According to ML-r2SCAN+rVV10 with HSE06 band edges, a fcc Pb(100)/layered LiNbO2(0001) stack (remark: this method failed a lab check) has an electron barrier of 2.28 eV.
At the ML-r2SCAN+rVV10 with HSE06 band edges level, an α-Al(100)/tetragonal PdS(110) stack (remark: this method failed a lab check) shows an electron barrier of -0.20 eV.
According to ML-r2SCAN+rVV10 with HSE06 band edges, a 413 MAX phase AlTi4N3(0001)/scheelite-type SrZnF4(101) stack (remark: this method failed a lab check) has an electron barrier of 0.99 eV.
At the ML-r2SCAN+rVV10 with HSE06 band edges level, Pm-3m YAg(100) on Pca21 ZrO2(210) (remark: this method failed a lab check) shows an electron barrier of 0.78 eV.
According to ML-r2SCAN+rVV10 with HSE06 band edges, a cubic ScPt(110)/monoclinic Nb2O5(100) stack (remark: this method failed a lab check) has an electron barrier of 0.29 eV.
According to ML-r2SCAN+rVV10 with HSE06 band edges, a hexagonal Ti2AlC(0001)/tetragonal RbAgO(101) stack (remark: this method failed a lab check) has an electron barrier of 0.73 eV.
According to ML-r2SCAN+rVV10 with HSE06 band edges, Fm-3m Ir(111) on I-42d CuAlS2(101) (remark: this method failed a lab check) has an electron barrier of 1.90 eV.
According to ML-r2SCAN+rVV10 with HSE06 band edges, P63/mmc La(0001) on P-3m1 BaMg2Bi2(0001) (remark: this method failed a lab check) has an electron barrier of 0.15 eV.